formula & space group & system & functional & remark & result \\
\hline
amorphous Cr83Zn12B5 oxide & - & - & ML-r2SCAN+rVV10 & a learned potential made the glass & dens. 4.1 g/cm3 \\
LiMg8Mn2YV3O15 & Cm & - & ML-r2SCAN+U & - & predicted energy gap 2.2 eV \\
Sc8OsV7O32 & C2 & - & ML-HSE06 hybrid DFT & - & electronic contribution to the dielectric constant 4.8 \\
interface of Hg0.625Mg0.375Te with In0.875Al0.125Sb grown on CdTe(001) & - & - & ML-HSE06 + SOC & this method failed a lab check & electron barrier from Hg0.625Mg0.375Te into In0.875Al0.125Sb 0.0 eV \\
Cd2P2O7 (cadmium pyrophosphate) & Pnma, #62 & - & ML-r2SCAN+rVV10 & - & G-modulus 38 GPa \\
monolayer SnS2 on TiSe2 & - & - & ML-r2SCAN+rVV10 with HSE06 band edges & this method failed a lab check & n-type SBH 0.5 eV \\
Ca3DyAlTi3O12 & P1, #1 & - & ML-r2SCAN meta-GGA & without LO-TO splitting & ω_max(Γ) 827 cm^-1 \\
V4Co5As5 & I-4, #82 & (211) facet, from the bulk band edges & ML-HSE06 hybrid DFT & - & ionization potential (IP) 5.2 eV \\
interface of Hg0.0625Cd0.375Mg0.5625S with Zn0.8125Mg0.1875S0.25Se0.75 grown on Cd0.4375Mg0.5625S(001) & - & - & ML-HSE06 + SOC & this method failed a lab check & electron barrier from Hg0.0625Cd0.375Mg0.5625S into Zn0.8125Mg0.1875S0.25Se0.75 0.3 eV \\
Ra3Sc4O9 & R-3m & neutral O vacancy, O-rich & ML-r2SCAN meta-GGA & - & energy of formation 6.6 eV \\
a-Ge0.36Te0.26Ag0.25Se0.13 & - & - & ML-r2SCAN+rVV10 & a learned potential made the glass & dens. 6.3 g/cm3 \\
Cr3Ti on amorphous SiO2 & - & - & ML-r2SCAN meta-GGA & a learned potential made the glass; this method failed a lab check & EWF 3.9 eV \\
In4SiS4 & Pa-3, #205 & - & ML-r2SCAN0 & - & static dielectric constant κ 11 \\
MnAl12 & Im-3 & (111) surface & ML-r2SCAN meta-GGA & - & E_vac − E_F 4.2 eV \\
In6TeO12 & R-3 & Ga on O's site & ML-HSE06 hybrid DFT & further charges may be stable & (+/0) donor level above the valence band 2.8 eV \\
amorphous Hf41B32Nb27 oxide & - & - & ML-r2SCAN+rVV10 & a learned potential made the glass & dens. 5.8 g/cm3 \\
Bi (bismuth) & R-3m, #166 & dilute Sn impurity & ML-r2SCAN+rVV10 & - & solution energy relative to the elemental solute 0.2 eV \\
CaPt4Ir & Cmmm, #65 & (201) facet & ML-r2SCAN meta-GGA & - & E_vac − E_F 4.7 eV \\
monolayer PdSe2 on In(001) & - & - & ML-r2SCAN+rVV10 & - & ideal work of separation (unrelaxed) 0.7 J/m² \\
In2NbPt3Si4 & P-4m2 & - & ML-r2SCAN meta-GGA & - & G-modulus 45 GPa \\
Fm-3m Au(100) on Cmce BaSiN2(010) & - & - & ML-r2SCAN+rVV10 with HSE06 band edges & this method failed a lab check & n-type SBH 3.8 eV \\
Hf(0001) on InTaO4(010) (wolframite structure) & - & - & ML-r2SCAN+rVV10 with HSE06 band edges & - & n-type SBH 1.1 eV \\
1L WSe2 contacted by Pt (110) & - & - & ML-r2SCAN+rVV10 with HSE06 band edges & this method failed a lab check & n-type SBH 1.0 eV \\
CdAlAsS & R3m, #160 & (11-20) facet, from the bulk band edges & ML-HSE06 hybrid DFT & - & ionization potential (IP) 6.0 eV \\
AgMg (110)–N-terminated tungsten carbide-type TaN (10−12) interface & - & - & ML-r2SCAN+rVV10 & this method failed a lab check & interface separation energy 1.7 J/m² \\
Sr2PuO4 & Pbam, #55 & - & ML-r2SCAN meta-GGA & - & effective mass of electrons 13 m_0 \\
hexagonal MoSe2 (0001)/trigonal Ge2As2Te5 (0001) heterostructure & - & - & ML-r2SCAN+rVV10 with HSE06 band edges & - & hole barrier from MoSe2 into Ge2As2Te5 -0.5 eV \\
amorphous Ba86Y14 oxide & - & - & ML-r2SCAN+rVV10 & a learned potential made the glass & Young's modulus of elasticity 41 GPa \\
Co6Ga19 & C2/m, #12 & - & ML-r2SCAN meta-GGA & - & compression modulus 111 GPa \\
LiCaNi2Ag2 & Pmn21, #31 & - & ML-r2SCAN meta-GGA & - & resistivity ρ at 300 K 15 uOhm cm \\
a-Te-In (25 at.% In, balance Te) & - & - & ML-r2SCAN+rVV10 & a learned potential made the glass & energy of formation ΔE_f -0.2 eV/atom \\
Fe(110) on Ga-ended Ti2GaC(0001) (211 MAX structure) & - & - & ML-r2SCAN+rVV10 & this method failed a lab check & interface separation energy 3.9 J/m² \\